Estimates from a network trained on simulations for possibly hypothetical materials (not first-principles results):

Task: estimate the ML-r2SCAN result for tetragonal BrClEu₂H₂ (P4mm).
Answer: predicted energy band gap 0.6 eV

Q: What does ML-r2SCAN give for CaYPt2 (Pmn21)?
A: The predicted energy band gap is 0.0 eV.

Task: estimate the ML-r2SCAN result for orthorhombic Cu₈ThY₃ (Pmm2).
Answer: predicted energy band gap 0.0 eV

Q: What does ML-r2SCAN give for Na2BeSe2 (Ibam)?
A: The predicted energy band gap is 3.5 eV.